Approximate values: calculated results with some random noise added.

In this work, the migration energy (E_m) for three-dimensional transport for B migration by the vacancy mechanism in GaN (P63mc, wurtzite, on Ga's site, paired with a vacancy of Ga, charge -3) at the approximate HSE06 level is about 1.88 eV.
In this work, the migration energy in the (0 0 1) plane for La_i diffusion in bulk 2H-MoS2 (triply positive) (remark: r2SCAN's barrier changed by -0.38 eV from the smaller supercell to the larger, so it may not be converged in the cell's size) at the approximate HSE06 level is about 1.9 eV.
If you need the migration barrier along [0 0 1] for Au_i diffusion in polar orthorhombic HfO2 (triply positive), approximate r2SCAN gives 1.62 eV.
In the case of Al migration by the vacancy mechanism in TiSi2 (Fddd, C54, on Ti's site, paired with a vacancy of Ti), the migration energy in the (0 0 1) plane from approximate r2SCAN is about 4.04 eV.
